Properties predicted by machine learning for real and hypothetical materials (not simulated directly).

Calculations on a (001) slab of AgPt5Zr (P4/mmm) with ML-r2SCAN meta-GGA yield a work function of 4.61 eV.